Rough figures, taken from calculations and perturbed at random

| formula | space group | system | method | remark | result |
|---|---|---|---|---|---|
| monoclinic HfO2 | - | Si_Hf-Ta_Hf complex | approximate HSE06 | - | fixed-charge binding energy for Si_Hf(-1) + Ta_Hf(0) → Si_Hf–Ta_Hf(-1) 0.16 eV |
| 4H-SiC | - | O on C's site | approximate HSE06 | - | location of ε(+2/+1) above the valence band edge 2.25 eV |
| wurtzite GaN | - | Sc at a site normally held by Ga and one C atom in place of a host Ga atom on neighbouring sites | approximate HSE06 | - | binding energy of the pair in charge state +2 0.52 eV |
| Si | Fd-3m | Te migration by the vacancy mechanism, diamond-cubic, on Si's site, paired with a vacancy of Si, charge 0, unpaired electrons: 2 | approximate HSE06 | If the spin changes on the way, to 0 unpaired electrons, the barrier in r2SCAN could be as low as 1.95 eV; If the spin changes on the way, to 0 unpaired electrons, the barrier in HSE06 could be as low as 1.97 eV | migration enthalpy (in all three dimensions) 2.14 eV |